Surrogate-model predictions

Within estimated HSE06, a complex of interstitial N and a Cl-for-O substitution (N_i–Cl_O) in monoclinic ZrO2 (remark: shallow levels aren't counted) is found to have a charge-state transition level (2+/0) under the CBM of 2.86 eV.
A complex of interstitial O and a Zn-for-Ga substitution (O_i–Zn_Ga) in β-Ga2O3 (C2/m) was studied in estimated HSE06 (remark: shallow levels aren't counted), where its charge-state transition level (0/1-) under the CBM equals 2.09 eV.
Within ML-predicted HSE06, As on C's site next to interstitial Cr in C (Fd-3m) (remark: shallow levels aren't counted) is found to have a charge-state transition level (0/1-) under the CBM of 0.65 eV.
Within estimated HSE06, a complex of an I-for-O substitution and a Ge antisite on the O site (IO–GeO) in tetragonal GeO2 (remark: shallow levels aren't counted) is found to have a charge-state transition level (3+/1+) under the CBM of 1.99 eV.
Al on Sn's site next to P on O's site in rutile SnO2 (P42/mnm) was studied in ML-HSE06 (remark: shallow levels aren't counted), where its charge-state transition level (5+/4+) under the CBM equals 2.42 eV.
A complex of interstitial H and a Cd-for-Si substitution (H_i–Cd_Si) in α-quartz SiO2 (P3221) was studied in ML-estimated HSE06 (remark: shallow levels aren't counted), where its charge-state transition level (1-/3-) under the CBM equals 0.36 eV.
As on Hf's site next to Ca on Hf's site in monoclinic HfO2 (P21/c) was studied in estimated HSE06 (remark: shallow levels aren't counted), where its charge-state transition level (1+/1-) under the CBM equals 4.53 eV.
A complex of a Mn-for-Ga substitution and a Mg-for-Ga substitution (MnGa–MgGa) in ZB GaAs was studied in ML-estimated HSE06 (remark: shallow levels aren't counted), where its charge-state transition level (0/1-) under the CBM equals 1 eV.
F on N's site next to Re on B's site in h-BN (P63/mmc) was studied in surrogate HSE06 (remark: shallow levels aren't counted), where its charge-state transition level (4+/3+) under the CBM equals 5.24 eV.
Within ML-HSE06, a complex of interstitial N and a S-for-O substitution (N_i–S_O) in bixbyite In2O3 (Ia-3) (remark: shallow levels aren't counted) is found to have a charge-state transition level (3+/1+) under the CBM of 1.06 eV.
Within ML-HSE06, a complex of interstitial Cr and interstitial Cl (Cr_i–Cl_i) in diamond cubic Si (Fd-3m) (remark: shallow levels aren't counted) is found to have a charge-state transition level (2+/1+) under the CBM of 0.86 eV.
A complex of a S-for-C substitution and a P-for-C substitution (SC–PC) in 3C-SiC (F-43m) was studied in ML-HSE06 (remark: shallow levels aren't counted), where its charge-state transition level (3+/2+) under the CBM equals 0.34 eV.
Within ML-HSE06, a complex of a P-for-In substitution and a N-for-O substitution (PIn–NO) in InGaZnO4 (P2/m) (ordered mixed crystal) (remark: shallow levels aren't counted) is found to have a charge-state transition level (6+/4+) under the CBM of 2.26 eV.